These calculated values have been blurred a little, so none is exact

approximate HSE06 hybrid DFT run on monoclinic HfO2 (P21/c), La_Hf–Sn_Hf pair finished: (1-/0) charge transition level above the VBM = 1.13 eV